Machine-learning estimates, not calculations

crystal & symmetry & system & functional & result \\
\hline
aluminum nitride & - & (Ga_N–Sc_Al) defect complex & estimated DFT-HSE06 & binding energy E_b (Ga_N× + Sc_Al× ⇌ (Ga_N-Sc_Al)×, isolated defects minus complex) 0.28 eV \\
polar orthorhombic hafnium oxide & No. 29 & (V_O–Na_i) defect complex & ML-predicted DFT-HSE06 & binding energy E_b (Fermi level at the conduction band minimum, isolated defects minus complex) 1.12 eV \\
bixbyite indium oxide & - & (Ca_In–Sc_In) defect complex & ML-estimated DFT-HSE06 & binding energy E_b (Fermi level at the conduction band minimum, isolated defects minus complex) 0.06 eV \\
CuAu-I ordered InGaAs2 & P-4m2 & Y on Ga's site next to Zn on Ga's site, an ordered alloy & ML-DFT-HSE06 & binding energy E_b (neutral defects, isolated defects minus complex) 0.05 eV \\
corundum (alumina) & - & (In_Al–N_i) defect complex & ML-predicted DFT-HSE06 & binding energy E_b (In_Al× + N_i••• ⇌ (In_Al-N_i)•••, isolated defects minus complex) 0.24 eV \\
monoclinic zirconia & No. 14 & (S_O–Ta_Zr) defect complex & surrogate DFT-HSE06 & binding energy E_b (neutral defects, isolated defects minus complex) 0.28 eV \\
diamond (carbon) & - & (B_C–Fe_C) defect complex & ML-estimated DFT-HSE06 & binding energy E_b (B_C′ + Fe_C′ ⇌ (B_C-Fe_C)′′, isolated defects minus complex) -1.58 eV \\
4H-silicon carbide & No. 186 & (B_C–Cr_C) defect complex & ML-DFT-HSE06 & binding energy E_b (neutral defects, isolated defects minus complex) 1.73 eV \\